Calculated results with some random noise added

Calculations on an extra, interstitial H atom beside C in place of one O atom in polar orthorhombic HfO2 with approximate HSE06 yield a binding energy (positive if they attract) (C_O(-2) + H_i(+1) → C_O–H_i(-1)) of 1.91 eV.